# Machine-learning estimates for possibly hypothetical materials (not first-principles results)

Task: estimate the ML-r²SCAN with HSE06 band edges result for the Rh2Ge–diamond(110) interface (remark: this method failed a lab check).
Answer: electron barrier 4.2 eV

Task: estimate the ML-r²SCAN with HSE06 band edges result for the La4Rh3–GaN(000-1) interface (remark: this method failed a lab check).
Answer: electron barrier 1.1 eV